These calculated values have been blurred a little, so none is exact

Formula, Symmetry, System, Functional, Remark, Result
monoclinic hafnium dioxide, "P21/c, No. 14", complex of Lu substituting for Hf and Sc substituting for Hf, approximate hybrid DFT (HSE06), the host may rearrange around Lu_Hf–Sc_Hf(+2); the host may rearrange around Lu_Hf–Sc_Hf(+1), E(+1/+2) - E_VBM 0.4 eV
germanium oxide (GeO2), "P42/mnm, No. 136", "migration of the Pt interstitial, rutile, doubly positive", approximate DFT (r2SCAN), -, ΔEm ([0 0 1] direction) 1.64 eV
hexagonal gallium(III) nitride, -, complex of C substituting for N and In substituting for Ga, approximate hybrid DFT (HSE06), C_N–In_Ga(+5) may not be converged; the host may rearrange around C_N(+3), "complex binding energy (positive if bound) for p-type limit, EF = Ev 1.64 eV"
diamond cubic silicon, "Fd-3m, No. 227", complex of As on a lattice site and a native Si interstitial, approximate hybrid DFT (HSE06), -, complex binding energy (positive if bound) for As_Si^{+1} + Si_i^{+2} ⇌ (As_Si-Si_i)^{+3} -0.47 eV
monoclinic gallia, -, complex of Mg substituting for Ga and a native Ga interstitial, approximate hybrid DFT (HSE06), -, complex binding energy (positive if bound) for Fermi level at the host's own trapped hole's level 0.93 eV
cubic Y2O3, Ia-3, Al on Y's site next to Si on Y's site, approximate hybrid DFT (HSE06), -, complex binding energy (positive if bound) for EF = Ev + Eg/2 1.39 eV
HfZrO4, Pc, "Al on Hf's site next to a vacancy of O, an ordered alloy", approximate hybrid DFT (HSE06), -, complex binding energy (positive if bound) for Al_Hf^{-1} + V_O^{-2} ⇌ (Al_Hf-V_O)^{-3} -0.52 eV
La2O3, P-3m1, "Mo migration by the interstitial mechanism, hexagonal, charge +2", approximate DFT (r2SCAN), "The lowest form's or the saddle's largest moves, in the smaller cell and then in HSE06, add up to over 0.8 Å, so HSE06's value is less sure; If the spin changes on the way, to 2 unpaired electrons, the barrier in r2SCAN could be as low as 2.43 eV; If the spin changes on the way, to 2 unpaired electrons, the barrier in HSE06 could be as low as 2.43 eV", migration energy in the (0 0 1) plane 2.79 eV
zinc blende gallium(III) arsenide, "F-43m, No. 216", complex of a Ga antisite on the As site and O substituting for As, approximate hybrid DFT (HSE06), -, E(-1/0) - E_VBM 0.45 eV
4H-silicon carbide, "P63mc, No. 186", complex of S substituting for C and vanadium substituting for Si, approximate hybrid DFT (HSE06), -, E_CBM - E(+1/+2) 2.13 eV
alpha-aluminium oxide, "R-3c, No. 167", complex of Ga substituting for Al and Zr substituting for Al, approximate hybrid DFT (HSE06), -, "complex binding energy (positive if bound) for p-type limit, EF = Ev -0.01 eV"
2H-MoS2, P63/mmc, O on S's site next to P on S's site, approximate hybrid DFT (HSE06), -, E_CBM - E(-1/0) 0.84 eV
calcium fluoride (CaF2), "Fm-3m, No. 225", "diffusion of Ca-site Zn via Ca vacancies, fluorite-type, doubly negative", approximate DFT (r2SCAN), -, energy barrier for three-dimensional migration 1.46 eV
LaAlO3, R-3c, "F migration by the interstitial mechanism, rhombohedral, charge +1", approximate DFT (r2SCAN), "r2SCAN's barrier changed by +0.34 eV from the smaller supercell to the larger, so it may not be converged in the cell's size; At the highest saddle the closed shell isn't the lowest electronic state", migration energy in the (0 0 1) plane 2.62 eV
carbon (C), "Fd-3m, No. 227", complex of Mg on a lattice site and O on a lattice site, approximate hybrid DFT (HSE06), -, complex binding energy (positive if bound) for Mg_C^{+1} + O_C^{+1} ⇌ (Mg_C-O_C)^{+2} 3.75 eV
monoclinic zirconium oxide, "P21/c, No. 14", complex of C substituting for O and Ga substituting for Zr, approximate hybrid DFT (HSE06), -, E(+2/+3) - E_VBM 3.51 eV
disilicon dinitride oxide (Si2N2O), "Cmc21, No. 36", "migration of the Sb interstitial, orthorhombic, singly negative", approximate DFT (r2SCAN), -, ΔEm ([0 0 1] direction) 0.8 eV
BN, F-43m, S on N's site, approximate hybrid DFT (HSE06), at or just beyond a band edge in HSE06, E(-1/+1) - E_VBM 6.23 eV
zinc blende Si0.5Ge0.5, -, "complex of a Si vacancy and a Si vacancy, an ordered alloy", approximate hybrid DFT (HSE06), v_Si–v_Si(+1) can rearrange into a lower defect; v_Si–v_Si(0) can rearrange into a lower defect; v_Si–v_Si can rearrange into a lower defect, E(0/+1) - E_VBM 0.12 eV
2H-WSe2, P63/mmc, Cl on Se's site next to O on Se's site, approximate hybrid DFT (HSE06), -, E(0/+1) - E_VBM 1.34 eV
MgO, Fm-3m, "H migration by the interstitial mechanism, rock-salt, charge -1", approximate DFT (r2SCAN), -, energy barrier for three-dimensional migration 0.58 eV
beryllia (BeO), "P63mc, No. 186", "diffusion of Be-site Cd via Be vacancies, wurtzite, doubly negative", approximate hybrid DFT (HSE06), -, migration energy in the (0 0 1) plane 2.11 eV
rutile stannic oxide, "P42/mnm, No. 136", complex of In substituting for Sn and an O vacancy, approximate hybrid DFT (HSE06), -, complex binding energy (positive if bound) for neutral defects 2.49 eV
titania (TiO2), "P42/mnm, No. 136", "migration of the Sn interstitial, rutile, net charge +4", approximate DFT (r2SCAN), -, ΔEm ([1 0 0] direction) 1.69 eV
diamond-cubic Ge, Fd-3m, As on Ge's site next to C on Ge's site, approximate hybrid DFT (HSE06), -, complex binding energy (positive if bound) for neutral defects 0.17 eV
cubic gallium antimonide, -, Ga vacancy, approximate hybrid DFT (HSE06), -, E(-2/-1) - E_VBM 0.15 eV
wurtzite ZnO, P63mc, N on O's site next to N on O's site, approximate hybrid DFT (HSE06), -, E(-2/-1) - E_VBM 2.16 eV
AlAs, F-43m, "S migration by the interstitial mechanism, zinc-blende, charge 0", approximate DFT (r2SCAN), -, energy barrier for three-dimensional migration 1.1 eV
β-silicon nitride, "P63/m, No. 176", complex of Mg substituting for Si and P substituting for Si, approximate hybrid DFT (HSE06), -, complex binding energy (positive if bound) for Mg_Si^{-1} + P_Si^{+1} ⇌ (Mg_Si-P_Si)^{0} 1.53 eV
α-quartz silicon dioxide, "P3221, No. 154", complex of B substituting for Si and an O vacancy, approximate hybrid DFT (HSE06), -, complex binding energy (positive if bound) for neutral defects 3.2 eV
zinc blende indium(III) phosphide, -, complex of Sn substituting for In and Zn substituting for In, approximate hybrid DFT (HSE06), -, complex binding energy (positive if bound) for neutral defects 1.59 eV
3C-gallium(III) phosphide, -, complex of N substituting for P and O substituting for P, approximate hybrid DFT (HSE06), -, E(-1/0) - E_VBM 1.35 eV